# Surrogate-model predictions

* In3CuO (Cmcm): ML-r2SCAN predicted band gap 0.0 eV